These calculated values have been blurred a little, so none is exact

With approximate HSE06, we obtain for a nearest-neighbor pair of W at a Hf site and C at an O site in HfZrO4 (Pc) (an ordered alloy) (remark: the host may rearrange around C_O–W_Hf(+6); C_O–W_Hf(+6) may not be converged) a position of the +6/0 level above the VBM of 2.33 eV. Calculations on a nearest-neighbor pair of a hydrogen atom at an interstitial site and a La_Hf substitution in monoclinic HfO2 with approximate HSE06 yield a transition level above valence band (0/-2) of 4.31 eV. With approximate HSE06, we obtain for a nearest-neighbor pair of an O_i interstitial and Al on the Si site in 4H-SiC a +1/0 ionization level above the VBM of 0.21 eV. Calculations on substitutional Nb on the Zr site paired with an extra O atom between lattice sites at nearest-neighbour distance in monoclinic ZrO2 with approximate HSE06 (remark: Nb_Zr–O_i(+1) is lower with its parts further apart) yield an energy of the +2/+1 transition above the valence band top of 1.45 eV.